ML estimates for possibly hypothetical materials (not simulated directly)

| compound | symmetry | system | theory | remark | result |
|---|---|---|---|---|---|
| Ru2HfSi | Fm-3m | (211) surface | ML-DFT (r2SCAN) | - | surface energy 2.70 J/m² |
| CaGeTh(111) slab | Cmcm | - | ML-DFT (r2SCAN) | - | surface energy 0.87 J/m² |
| rhodium (001)/Li-terminated lithium aluminate (101) interface | - | - | ML-r2SCAN+rVV10 with HSE06 band edges | - | electron barrier 2.84 eV |
| amorphous silicon calcium oxynitride (Si0.94Ca0.06O1.743N0.131) | - | - | ML-r2SCAN with HSE06's shift | a learned potential made the glass; this method failed a lab check | estimated Tauc gap 6.60 eV |
| Nb2O9Sr4 | P63/m | F(O) defect | ML-hybrid DFT (HSE06) | further charges may be stable | transition level above valence band (+1/0) 4.24 eV |
| S5Tl2U2 | Cmce | - | ML-r2SCAN+rVV10 | - | shear modulus 23.8 GPa |
| Tm3N2 | P-3m1 | - | ML-DFT (r2SCAN) | without LO-TO splitting | top optical phonon 469 cm⁻¹ |
| crystalline HfTiC2/amorphous hafnium oxide interface, with 2 O/nm² at the interface | - | - | ML-DFT (r2SCAN) | a learned potential made the glass; this method failed a lab check | effective work function 3.82 eV |
| Rh(111) on Sr2TiO4(001) (K2NiF4 structure) | - | - | ML-r2SCAN+rVV10 with HSE06 band edges | - | electron barrier 1.08 eV |
| TiZn3 on top of InAlP2 (110) | - | - | ML-DFT (r2SCAN) | - | interface energy 0.48 J/m² |
| β-Al0.75Ga1.25O3/β-Al0.5In0.25Ga1.25O3 heterostructure, pseudomorphic on β-Al1.25Ga0.75O3(010) | - | - | an ML model of a dielectric-dependent hybrid + SOC | this method failed a lab check | hole barrier from the first layer into the second -0.13 eV |
| Au2Ga4Ir2TaV2W | P3m1 | - | ML-DFT (r2SCAN) | - | plasma frequency 2.42 eV |
| Na2HPO4·6H2O | Cc | - | ML-DFT (r2SCAN) | without LO-TO splitting | top optical phonon 3577 cm⁻¹ |
| CdMg2Pd6Se9 | P3m1 | - | ML-r2SCAN+rVV10 | without LO-TO splitting | top optical phonon 303 cm⁻¹ |
| InGa2P3 | Cc | Tm on In's site, in the growth that favours it most | ML-r2SCAN+rVV10 with HSE06 band edges | further charges may be stable | formation energy with Fermi level in mid gap 1.99 eV |
| Mg9Sr2Y | R-3m | - | ML-DFT (r2SCAN) | - | energy of formation -0.05 eV per atom |
| O5V2 | C2/m | Si(V) defect | an ML model of the study of a defect (r2SCAN+rVV10, against HSE06's band edges) | further charges may be stable | defect's formation energy in mid-gap, under the growth that favours it 2.45 eV |
| Lu5Si3 on Ge(110) | - | - | ML-r2SCAN with HSE06 band edges | this method failed a lab check | electron barrier 0.47 eV |
| C12H13Br2OP | Cc | - | ML-r2SCAN+rVV10 | - | mean electron mass 5.3 electron masses |
| tungsten monoboride on top of gallium phosphide (110) | - | - | ML-r2SCAN with HSE06 band edges | this method failed a lab check | electron barrier 1.10 eV |
| Bi3In5S12 | C2/m | Cu(i) defect, in the growth regime where the defect forms most readily | ML-r2SCAN with HSE06 band edges | further charges may be stable | formation energy with Fermi level in mid gap 0.05 eV |
| KMn3O6 | Cmcm | - | ML-hybrid DFT (HSE06) | - | estimated band gap 2.42 eV |
| a-GeSiOx (Ge:Si = 83:17) | - | - | ML-r2SCAN+rVV10 | a learned potential made the glass | density 3.38 g/cm³ |
| Bi3Yb4(100) slab | I-43d | - | ML-r2SCAN+rVV10 | - | surface energy 0.98 J/m² |
| Ba4InIrO8 | Cmmm | - | ML-hybrid DFT (HSE06) | - | electronic permittivity 4.48 |
| BCeCo3(100) slab | Pm-3m | - | an ML model of the study of adsorption in HSE06 (starting from r2SCAN's structures) | - | adsorption energy of H by HSE06 -0.96 eV |
| ordered Mg0.5Zn0.5CN2 | I212121 | - | ML-hybrid DFT (HSE06) | - | estimated band gap 4.85 eV |
| NbPt2S5Se5V | Cmcm | platinum vacancy diffusion, path: the easiest | ML-r2SCAN+rVV10 on a learned potential's paths | - | migration barrier 1.95 eV |
| yttrium dititanate (100)/germanium dioxide (100) [I-42d] junction, fit 2 | - | - | ML-r2SCAN+rVV10 with HSE06 band edges | - | valence offset (film less substrate) 1.21 eV |
| amorphous Ge23Se13Si64 | - | - | ML-r2SCAN+D3 | a learned potential made the glass | estimated gap without tail states 1.61 eV |
| Ca5N6Si2 | C2/c | Ca(i) defect | ML-hybrid DFT (HSE06) | further charges may be stable | transition level above valence band (0/-1) 3.25 eV |
| Hf4Mn12S29Sb4Zn3 | P-1 | - | ML-hybrid DFT (HSE06) | - | estimated band gap 1.60 eV |